ML-HSE06 predicts that TcSr8KF24 (space group C2/c) has a predicted band-gap energy of 2.3 eV.

ML-HSE06 predicts that Pb2InLiBaCl10 (space group P-1) has a predicted band-gap energy of 4.6 eV.

ML-HSE06 predicts that Ga5Li5Si3Ge2 (space group P1) has a predicted band-gap energy of 0.8 eV.

ML-GW (G0W0@r²SCAN) gives ZnGeSBr4 (space group Fmm2) a predicted band-gap energy of 4.3 eV.

ML-HSE06 gives Ag2Ca2Ba (space group P42mc) a predicted band-gap energy of 0.0 eV.

ML-HSE06 gives BeSi2Te (space group R3m) a predicted band-gap energy of 1.0 eV.

ML-HSE06 gives C14H9Cl2N (space group P-1) a predicted band-gap energy of 3.4 eV.

ML-HSE06 predicts that B2Te4O11 (space group C2/c) has a predicted band-gap energy of 4.7 eV.

ML-DD-r²SCANH with spin-orbit coupling gives InBe2AgSe4 (space group Cm) a predicted band-gap energy of 1.7 eV.

ML-HSE06 predicts that GaHoCa2Te4 (space group P-1) (remark: 4f levels left out) has a predicted band-gap energy of 1.2 eV.

ML-HSE06 predicts that Ti6Sc6C5N5F2 (space group R3m) has a predicted band-gap energy of 0.0 eV.

ML-HSE06 predicts that Pt3O2Cl2 (space group P21/m) has a predicted band-gap energy of 1.6 eV.

ML-HSE06 gives Fe5B2N2F10 (space group P-1) a predicted band-gap energy of 3.0 eV.

ML-DD-r²SCANH with spin-orbit coupling gives Li2RbPSe4 (space group I-42m) a predicted band-gap energy of 3.2 eV.

ML-HSE06 gives B12H11ClF2O (space group P21) a predicted band-gap energy of 5.4 eV.

ML-DD-RSH-CAM with spin-orbit coupling gives ZnRb2SiH6 (space group P63mc) a predicted band-gap energy of 6.0 eV.

ML-HSE06 gives Zn3Si2Ag6Sn3O16 (space group P2/m) a predicted band-gap energy of 1.9 eV.

ML-evGW0 predicts that Tl2CaSiS4 (space group Pc) has a predicted band-gap energy of 3.7 eV.

ML-HSEsol predicts that PdCd7Ag16Si8Se24S8 (space group Cm) has a predicted band-gap energy of 0.9 eV.

ML-HSE06 gives W3Bi8CoO20 (space group Immm) a predicted band-gap energy of 0.4 eV.

ML-HSE06 gives PbLa2N (space group P4/nmm) a predicted band-gap energy of 0.0 eV.

ML-HSE06 gives Zn2NiTi (space group Fm-3m) a predicted band-gap energy of 0.0 eV.

ML-HSE06 gives In2Tl2Dy2S9 (space group P-31c) (remark: 4f levels left out) a predicted band-gap energy of 1.7 eV.

ML-GW (G0W0@r²SCAN) gives CuLi2GeO4 (space group P1) a predicted band-gap energy of 3.3 eV.

ML-HSE06 gives Y2GeTaN5 (space group Cmc21) a predicted band-gap energy of 1.2 eV.

ML-HSE06 gives Sc6Mg2HfO13 (space group P1) a predicted band-gap energy of 6.0 eV.

ML-HSE06+D3 predicts that BiNa2Te2 (space group R-3m) has a predicted band-gap energy of 0.0 eV.

ML-HSE06 predicts that Zr2Pt (space group R-3m) has a predicted band-gap energy of 0.0 eV.

ML-HSE06 gives AcCeNa2S4 (space group I4122) a predicted band-gap energy of 3.2 eV.

ML-HSE06 predicts that K3Rb9Co4F24 (space group P-1) has a predicted band-gap energy of 3.7 eV.

ML-HSE06 gives PdTeSe (space group P21/m) a predicted band-gap energy of 0.0 eV.

ML-HSE06 predicts that AgNa2AsSe4 (space group Pmn21) has a predicted band-gap energy of 1.7 eV.